interface of InAs0.4375P0.5625 with GaAs0.8125P0.1875 grown on GaAs(001) by ML-HSE06 + spin-orbit coupling (remark: this method failed a lab check) -> ΔEv (first layer relative to the second layer) 0.1 eV